Sr-terminated SrHfO3(010)–Sc(0001) interface by ML-r²SCAN+rVV10 (remark: this method failed a lab check) -> interface separation energy 1.48 J m-2